Compound, Functional, Interfacial energy [J m⁻²]
ScIr2 on InGaAs2(110), ML-DFT (r2SCAN), 0.41
"ScNi₂Ga on a Si (110) substrate, with Sb segregated at the interface", ML-DFT (r2SCAN), 0.17
Nb₄N₅ on an InP (110) substrate, ML-DFT (r2SCAN), 1.64
RuZn₃ on an InP (110) substrate, ML-DFT (r2SCAN), 0.83